compound & theory & remark & result \\
\hline
interface of KTa0.5Nb0.5O3 with LaGaO3, coherently strained to (001)-oriented KTaO3 & an ML model of a dielectric-dependent hybrid + SOC & this method failed a lab check & Ev(KTa0.5Nb0.5O3) - Ev(LaGaO3) 0.0 eV \\
interface of NaNbO3 with KTa0.75Nb0.25O3, coherently strained to (001)-oriented CaZrO3 & an ML model of a dielectric-dependent hybrid + SOC & this method failed a lab check & Ev(NaNbO3) - Ev(KTa0.75Nb0.25O3) 0.2 eV \\
interface of β-Al0.75In0.5Ga0.75O3 with β-In0.25Ga1.75O3, coherently strained to (−201)-oriented β-Al0.5Ga1.5O3 & an ML model of a dielectric-dependent hybrid + SOC & this method failed a lab check & Ev(β-Al0.75In0.5Ga0.75O3) - Ev(β-In0.25Ga1.75O3) 0.2 eV \\
interface of K0.5Ag0.5Ta0.5Nb0.5O3 with K0.5Ag0.5NbO3, coherently strained to (001)-oriented KNbO3 & an ML model of a dielectric-dependent hybrid + SOC & this method failed a lab check & Ev(K0.5Ag0.5Ta0.5Nb0.5O3) - Ev(K0.5Ag0.5NbO3) -0.1 eV \\
interface of YAl0.25Lu0.75O3 with NaNbO3, coherently strained to (001)-oriented KTa0.25Nb0.75O3 & an ML model of a dielectric-dependent hybrid + SOC & this method failed a lab check & Ev(YAl0.25Lu0.75O3) - Ev(NaNbO3) 0.2 eV \\
interface of β-Al1.5In0.25Ga0.25O3 with β-Al0.75In0.25GaO3, coherently strained to (010)-oriented β-Al0.5In0.25Ga1.25O3 & an ML model of a dielectric-dependent hybrid + SOC & this method failed a lab check & Ev(β-Al1.5In0.25Ga0.25O3) - Ev(β-Al0.75In0.25GaO3) -0.2 eV \\
BiInO3/NaTaO3 on K0.5Na0.5Ta0.25Nb0.75O3(001) & an ML model of a dielectric-dependent hybrid + SOC & this method failed a lab check & Ev(BiInO3) - Ev(NaTaO3) 0.9 eV \\
β-In0.25Ga1.75O3/β-Al1.25In0.25Ga0.5O3 on β-Al0.75Ga1.25O3(001) & an ML model of a dielectric-dependent hybrid + SOC & this method failed a lab check & Ev(β-In0.25Ga1.75O3) - Ev(β-Al1.25In0.25Ga0.5O3) 0.2 eV \\